{"formula": "NaSr6O6F", "sg": "No. 148", "xc": "ML-HSE", "high-frequency relative permittivity": 3.09}
{"formula": "Ag3BS3", "sg": "No. 161", "xc": "ML-HSE", "high-frequency relative permittivity": 5.76}
{"formula": "Sr2Ti4O9F2", "sg": "C2/m", "xc": "ML-r²SCAN and HSE06", "high-frequency relative permittivity": 4.19}
{"formula": "CsGe3TaO9", "sg": "P-6c2", "xc": "ML-HSE", "high-frequency relative permittivity": 2.92}
{"formula": "Sr2Pb", "sg": "No. 62", "xc": "ML-r²SCAN", "high-frequency relative permittivity": 15.0}
{"formula": "Ca2Mg3CuO6", "sg": "No. 152", "xc": "ML-HSE", "high-frequency relative permittivity": 3.51}
{"formula": "CdIn4S7", "sg": "C2", "xc": "ML-HSEsol", "high-frequency relative permittivity": 5.23}
{"formula": "NdHo3Se6", "sg": "No. 11", "xc": "ML-HSE", "high-frequency relative permittivity": 6.95}
{"formula": "CsLiMnS2", "sg": "No. 119", "xc": "ML-r²SCAN", "high-frequency dielectric constant ε∞ (r2SCAN)": 4.22}
{"formula": "TaSbO5", "sg": "No. 15", "xc": "ML-r²SCAN", "high-frequency relative permittivity": 4.43}
{"formula": "Sr5Si2N6", "sg": "No. 15", "xc": "ML-r²SCAN", "high-frequency dielectric constant ε∞ (r2SCAN)": 4.96}
{"formula": "Ra2SrMoO6", "sg": "R-3", "xc": "ML-r²SCAN+U and HSE06", "high-frequency relative permittivity": 4.22}